Approximate values: calculated results with some random noise added.

In the case of orthorhombic ZnSb (010) on a monoclinic BiS<sub>2</sub> (10-1) substrate, the electron barrier from BiS<sub>2</sub> into ZnSb from approximate r²SCAN+rVV10 with HSE06 band edges is 0.43 eV.
Our approximate r²SCAN+rVV10 with HSE06 band edges estimate of the electron barrier from Al<sub>2</sub>O<sub>3</sub> into Ba<sub>3</sub>P<sub>2</sub>O<sub>8</sub> for R-3m Ba3P2O8(0001) on R-3c Al2O3(0001) is about -0.83 eV.
Turning to cubic ScAuSn (110) on a tetragonal Ga<sub>2</sub>AsP (100) [zincblende (110)] substrate, the approximate r²SCAN+rVV10 with HSE06 band edges electron barrier from Ga<sub>2</sub>AsP into ScAuSn amounts to -0.53 eV.
Note that the approximate r²SCAN+rVV10 with HSE06 band edges electron barrier from Ba<sub>2</sub>TiSi<sub>2</sub>O<sub>8</sub> into B<sub>6</sub>O for rhombohedral B<sub>6</sub>O (10-11) on a tetragonal Ba<sub>2</sub>TiSi<sub>2</sub>O<sub>8</sub> (100) substrate is about 0.03 eV.
Question: For orthorhombic BaZnF<sub>4</sub> (010) on a cubic MgAl<sub>2</sub>O<sub>4</sub> (110) substrate, what is the electron barrier from MgAl<sub>2</sub>O<sub>4</sub> into BaZnF<sub>4</sub> in approximate r²SCAN+rVV10 with HSE06 band edges? Answer: about -2.12 eV.
